Estimates, from a fitted model

compound | ML-estimated linear thermal expansion coefficient [ppm/°C]
Mg9Ge4O17: 8.3
LaLi0.94Mg0.06O3: 17.7
Zr6Si2B: 8.7
CrGa2: 19.6
Ca0.7Gd0.3Si1.67: 13.5
LiGeBr2Cl: 30.9
TiCo2Pd: 12.0
TmMg2: 16.9
Zn6ZrS8: 10.6
Ho3FeTeO9 (P63): 7.6
Gd2Mn2O7: 7.6
Sr2NiN2: 17.1
SrAu2(SO4)4: 21.0
Ti3Si0.8Ge0.2C2: 9.1
K2Ir2O5: 18.1
Ba4Tl6Ge3O19: 9.9
Cr2Li2O7: 22.4
Sr5TaN5: 12.5
TiNi2Si: 12.3
Sr2Cu2O5 (No. 33): 12.1
Ca0.1Ba0.9CsF2.8O0.1: 25.6
Zr2SN: 8.5
La6InRu2N9: 9.5
MnCoB: 10.4
LaWIO8: 9.2
Tb3Al3MnGe2: 12.1
Mn4AlGe3: 16.1
Ir0.3Re0.7: 5.5
KAl7B2H12C10: 15.4
Sc2Zn3WO9: 9.3
Tm2O2: 11.9
Pd0.83Fe0.17O: 6.7